According to ML-r2SCAN with HSE06 band edges, a substitutional C impurity at the O site (C_O) in Np2Rb5K2P2O14 in P1 (remark: further charges may be stable) has a (+1/0) level relative to the valence band maximum of 1.9 eV.
At the ML-hybrid DFT (HSE06) level, a substitutional F impurity at the S site (F_S) in AuLiIn2S4 (gold lithium indium sulfide) in I-42m (remark: further charges may be stable) shows a (+1/0) level relative to the valence band maximum of 1.3 eV.
According to ML-DD-RSH-CAM, a substitutional Pb impurity at the Al site (Pb_Al) in ordered Ga1.5Al0.5O3 in R-3 (remark: further charges may be stable) has a (+1/0) level relative to the valence band maximum of 5.3 eV.
According to ML-r2SCAN with HSE06 band edges, a substitutional Sm impurity at the Ba site (Sm_Ba) in Ba3Al2O6 (barium aluminum oxide) in I4/mmm (remark: further charges may be stable; 4f levels left out) has a (+1/0) level relative to the valence band maximum of 3.1 eV.